O4Cu5Ti [P4/mmm]; ML-r²SCAN; small-sphere absorption in water over the 400–700 nm range: 14.9 μm²/μm³
hexagonal Hf₂IrSe [No. 194]; ML-r²SCAN; small-sphere absorption in water over the 400–700 nm range: 13.5 μm²/μm³